Estimates, from a fitted model

Table. ML-estimated minimum direct gap [electronvolts].
KBaSbS4: 3.0
Mg1.9Cr0.1Si: 0.9
Cs2AgBiBr4.46I1.54: 2.4
Ru2O5: 0.29
KAg4Se3: 0.8